Estimated by a model fitted to DFT

Q: What does ML-estimated HSE give for B incorporated on the Ge sublattice adjacent to the C interstitial in zinc-blende Si$_{0.5}$Ge$_{0.5}$ (ordered alloy phase)?
A: The binding energy (positive if they attract) (B_Ge(-1) + C_i(+1) → B_Ge–C_i(0)) is 1.36 eV.

Task: estimate the ML-predicted HSE result for Lu incorporated on the Al sublattice adjacent to the Cr interstitial in 2H-aluminum nitride.
Answer: binding energy (positive if they attract) (Lu_Al(0) + Cr_i(+1) → Lu_Al–Cr_i(+1)) 0.33 eV

Q: What does ML-predicted HSE give for C on O's site next to Cl on O's site in bixbyite In2O3 (Ia-3)?
A: The binding energy (positive if they attract) (between neutral defects) is 0.11 eV.

Task: estimate the ML-HSE result for P migration by the interstitial mechanism in ZnTe (F-43m) (zinc-blende, charge -1).
Answer: migration barrier 0.75 eV